Surrogate-model predictions

R-3c iridium trifluoride (10-14) with a P2/c magnesium tungstate (110) overlayer by surrogate r2SCAN+rVV10 → work of separation 2.26 J/m²
P6_3/mmc rhodium monotelluride (10-10) with a Fm-3m copper(110) overlayer by surrogate r2SCAN+rVV10 → work of separation 1.62 J/m²
P6_3mc cadmium sulfide (0001)A with a R-3m PdCoO2(01-15) overlayer by surrogate r2SCAN+rVV10 (remark: this method failed a lab check: work of separation) → work of separation 1.65 J/m²
Pna2_1 zinc silicon nitride (010) with a P6_3/mmc zirconium(10-10) overlayer by surrogate r2SCAN+rVV10 (remark: this method failed a lab check: work of separation) → work of separation 3.34 J/m²
C2/m Ni3Sn4(100) on P63/mmc Sm(0001) by surrogate r2SCAN+rVV10 → work of separation 3.1 J/m²
F-43m cadmium sulfide (110) with a P-3m1 magnesium iodide (0001) overlayer by surrogate r2SCAN+rVV10 → work of separation 0.19 J/m²
I-4 CZTSe(001) with a C2/c V2Se9(110) overlayer by surrogate r2SCAN+rVV10 → work of separation 0.57 J/m²
lithium gallate (100)/rhenium(0001) interface by surrogate r2SCAN+rVV10 (remark: this method failed a lab check: a work of adhesion's change between two substrates) → work of separation 1.97 J/m²
vanadium disilicide (0001)/cadmium(0001) interface by surrogate r2SCAN+rVV10 (remark: this method has passed no lab check, and failed one on pairs that react) → work of separation 1.41 J/m²
Pm-3m cobalt aluminide (111) with a Pm-3n tungsten(111) overlayer by surrogate r2SCAN+rVV10 → work of separation 6.86 J/m²
Fddd TiSi2(010) on Fd-3m PrPt2(111) by surrogate r2SCAN+rVV10 → work of separation 3.2 J/m²
Fd-3m SrPd2(110) with a P6_3/mmc copper(II) sulfide (0001) overlayer by surrogate r2SCAN+rVV10 → work of separation 1.99 J/m²